Estimates, from a fitted model

Each compound, then its ML-estimated elastic constant c44 [GPa]
HgH, 9
YCr, 27
ZrLi, 30
CeGe₅Rh, 46
AgCa₂Cl₅, 9
Ar0.85Ge0.15 [Fm-3m], 3.8
Nb₀.₇Hf₀.₃, 20
YAgF₄, 24